Estimates from a network trained on simulations for known or invented materials (not first-principles results):

When amorphous Ge13As29Te58 (at.%) is calculated with ML-r2SCAN with HSE06's shift (remark: a learned potential made the glass; this method failed a lab check), the estimated Tauc optical gap is 0.69 eV.
When amorphous (Bi2O3)0.471(ZrO2)0.265(HfO2)0.265 is calculated with ML-r2SCAN with HSE06's shift (remark: a learned potential made the glass; this method failed a lab check), the estimated Tauc optical gap is 3.36 eV.
We ran ML-r2SCAN with HSE06's shift on amorphous Hf0.91Nb0.09O0.818N0.818 (remark: a learned potential made the glass; this method failed a lab check) and found that its estimated Tauc optical gap is 3.04 eV.
When amorphous Hf0.47Zr0.27Ta0.26O0.873N0.838 is calculated with ML-r2SCAN with HSE06's shift (remark: a learned potential made the glass; this method failed a lab check), the estimated Tauc optical gap is 3.11 eV.
When amorphous P56N25Y19 oxide is calculated with ML-r2SCAN with HSE06's shift (remark: a learned potential made the glass; this method failed a lab check), the estimated Tauc optical gap is 5.18 eV.
We ran ML-r2SCAN with HSE06's shift on amorphous Ge3Sb21Se76 (at.%) (remark: a learned potential made the glass; this method failed a lab check) and found that its estimated Tauc optical gap is 1.27 eV.
When amorphous (SiO2)0.551(Na2O)0.156(GeO2)0.251(B2O3)0.042 is calculated with ML-r2SCAN with HSE06's shift (remark: a learned potential made the glass; this method failed a lab check), the estimated Tauc optical gap is 5.32 eV.
When amorphous Si0.58B0.27La0.15O0.648N0.761 is calculated with ML-r2SCAN with HSE06's shift (remark: a learned potential made the glass; this method failed a lab check), the estimated Tauc optical gap is 4.68 eV.
When amorphous (SnO2)0.74(GeO2)0.19(ZnO)0.07 is calculated with ML-r2SCAN with HSE06's shift (remark: a learned potential made the glass; this method failed a lab check), the estimated Tauc optical gap is 2.37 eV.
We ran ML-r2SCAN with HSE06's shift on amorphous (Al2O3)0.311(HfO2)0.485(La2O3)0.205 (remark: a learned potential made the glass; this method failed a lab check) and found that its estimated Tauc optical gap is 5.77 eV.
When amorphous Ga26Te74 (at.%) is calculated with ML-r2SCAN with HSE06's shift (remark: a learned potential made the glass; this method failed a lab check), the estimated Tauc optical gap is 0.73 eV.
When amorphous Ge22Te16Se62 (at.%) is calculated with ML-r2SCAN with HSE06's shift (remark: a learned potential made the glass; this method failed a lab check), the estimated Tauc optical gap is 1.39 eV.
We ran ML-r2SCAN with HSE06's shift on amorphous (P2O5)0.66(Al2O3)0.34 (remark: a learned potential made the glass; this method failed a lab check) and found that its estimated Tauc optical gap is 7.41 eV.
We ran ML-r2SCAN with HSE06's shift on amorphous (Ta2O5)0.504(TiO2)0.361(HfO2)0.135 (remark: a learned potential made the glass; this method failed a lab check) and found that its estimated Tauc optical gap is 4.40 eV.
When amorphous (Ga2O3)0.333(HfO2)0.36(SiO2)0.307 is calculated with ML-r2SCAN with HSE06's shift (remark: a learned potential made the glass; this method failed a lab check), the estimated Tauc optical gap is 4.81 eV.
We ran ML-r2SCAN with HSE06's shift on amorphous Pb29Se9As41Te21 (remark: a learned potential made the glass; this method failed a lab check) and found that its estimated Tauc optical gap is 0.71 eV.
When amorphous Al0.78Si0.22O1.492N0.079 is calculated with ML-r2SCAN with HSE06's shift (remark: a learned potential made the glass; this method failed a lab check), the estimated Tauc optical gap is 5.67 eV.
When amorphous (La2O3)0.246(B2O3)0.23(TiO2)0.361(Al2O3)0.164 is calculated with ML-r2SCAN with HSE06's shift (remark: a learned potential made the glass; this method failed a lab check), the estimated Tauc optical gap is 4.57 eV.
When amorphous Si0.35Ca0.3B0.25Al0.1O0.39N0.757 is calculated with ML-r2SCAN with HSE06's shift (remark: a learned potential made the glass; this method failed a lab check), the estimated Tauc optical gap is 4.51 eV.
When amorphous (SiO2)0.733(Y2O3)0.111(SrO)0.156 is calculated with ML-r2SCAN with HSE06's shift (remark: a learned potential made the glass; this method failed a lab check), the estimated Tauc optical gap is 6.52 eV.
We ran ML-r2SCAN with HSE06's shift on amorphous Hf71Co21Ge8 oxide (remark: a learned potential made the glass; this method failed a lab check) and found that its estimated Tauc optical gap is 4.53 eV.
When amorphous Sr0.69La0.13Hf0.09Y0.09O1.112N0.059 is calculated with ML-r2SCAN with HSE06's shift (remark: a learned potential made the glass; this method failed a lab check), the estimated Tauc optical gap is 3.52 eV.
When amorphous Sn28Al17Se55 is calculated with ML-r2SCAN with HSE06's shift (remark: a learned potential made the glass; this method failed a lab check), the estimated Tauc optical gap is 1.33 eV.
When amorphous Ge46Te33Se21 (at.%) is calculated with ML-r2SCAN with HSE06's shift (remark: a learned potential made the glass; this method failed a lab check), the estimated Tauc optical gap is 0.51 eV.